Estimates, from a fitted model

For K4MgAs2S8: ML-estimated band gap ≈ 2.62 eV

It is known that NiI1.96P0.04O6 has an ML-estimated highest phonon frequency of 890 cm^-1.

One useful number: Bi5ClO7 has an ML-estimated highest phonon frequency of 616 cm⁻¹.

MnC2N4H8S2Cl2 -> ML-estimated band gap: 4.0 electronvolts